Approximate values from a learned model for known or invented materials (not calculations)

With ML-r2SCAN+rVV10, we obtain for NaMn₃Se₄F₄ (P-3) a formation energy per atom of -1.77 eV per atom.
Calculations on Ba migration by the vacancy mechanism in Ba2Zn3O9 (P21) (charge: 2, path: the easiest) with ML-r2SCAN+U on a learned potential's paths yield an Em of 1.42 eV.
Calculations on the Pd(001)/Mg-ended MgB₂(0001) interface with ML-r2SCAN+rVV10 (remark: this method failed a lab check) yield an interfacial cleavage energy of 4.23 J m⁻².
Calculations on amorphous Y49Si34Co17 oxide with ML-r2SCAN with HSE06's shift (remark: a learned potential made the glass; this method failed a lab check) yield a predicted optical band gap (Tauc) of 4.65 eV.